Machine-learned estimates follow: all values approximate what the named method would give, and none is a calculation or measurement. Some random noise has been added.

For the association energy (neutral defects, positive if bound) for Fe on Ge's site next to interstitial B in diamond-cubic Ge (Fd-3m), the estimated HSE value is 2.57 eV.
Turning to a cluster of one Sn and one Zn substituted next to a vacancy in Ge, the estimated HSE total complex binding energy (summed formation energies of the neutral constituents minus that of the neutral cluster) amounts to 1.7 eV.
Note that the estimated HSE interstitial detachment energy (cost of moving the added interstitial far from the cluster, all species neutral) for the F_i defect attached to a vacancy with two C on neighbouring lattice sites in diamond-cubic Ge (Fd-3m) is 1.98 eV.
Estimated HSE predicts the complex binding energy (energy released on pairing) for neutral pair from neutral constituents for the Ga–S complex (Ga_Si–Sᵢ) in zinc-blende Si₀.₅Ge₀.₅ (an ordered alloy) to be 0.36 eV.
For the relaxed work of separation (impurity left on the energetically preferred surface) for Ta(110) on TiN(110) with an amount of N equivalent to 0.55 ML between them (remark: not checked against measurements), the estimated r²SCAN value is 2.2 J m-2.
When the Na/SiGe(100) heterointerface hosting substitutional Te (remark: an idealized interface) is treated with estimated r²SCAN, the interface segregation energy (referenced to the dopant inside the semiconductor, negative if the best interface site attracts it) is -1.5 eV.
[estimated r²SCAN] The segregation energy (energy change on moving the dopant from inside the semiconductor to its most stable interface site) for the N interstitial at an interface site in the PdAs2/Si(100) stack (remark: an idealized interface) is about -2.14 eV.
The estimated r²SCAN number for the best-site segregation energy (interface minus semiconductor interior) of Bi on the Si sublattice at the plane of contact between Sc5Si3 and SiGe(100) (remark: an idealized interface) is -0.8 eV.
Within the estimated HSE approximation, the neutral-interstitial binding energy for diamond-cubic Ge (Fd-3m) containing Ag at an interstitial site attached to a vacancy whose nearest neighbours include two N takes the value 3.68 eV.
